Machine-learning estimates (not calculations)

an ML model of the study of a defect (r2SCAN+rVV10, against HSE06's band edges) run on HgGaSbTe [#160], point defect K_{i} (remark: further charges may be stable) finished: defect's formation energy in mid-gap, under the growth that favours it = 1.59 eV
ML-r2SCAN meta-GGA run on largely disordered Al3Cu on amorphous Al2O3 with 7 O/nm² between them (remark: a learned potential made the glass; this method failed a lab check) finished: effective work function = 3.48 eV
ML-r2SCAN meta-GGA run on Be2Zn2ClF13 [P-1] finished: estimated band gap = 2.48 eV
ML-HSE06 hybrid DFT run on SrAg2SiS4 [#23] finished: electronic permittivity = 5.45
ML-r2SCAN meta-GGA run on Li6Sn3Hg3Se8S4 [#2] finished: mean lattice thermal conductivity with one isotope of each element at 300 K by the Boltzmann equation in r2SCAN = 0.84 W/(m K)
ML-RPBE run on Ti2Ta2C3 [#12], (010)-oriented surface finished: adsorption energy of O by RPBE = -2.41 eV
ML-r2SCAN meta-GGA run on amorphous Zn82Sn18 oxynitride with 60% N (remark: a learned potential made the glass) finished: static dielectric constant = 15.4
ML-r2SCAN with HSE06 band edges run on interface between Hf5Ga3 and diamond (110) (remark: this method failed a lab check) finished: electron barrier = 4.32 eV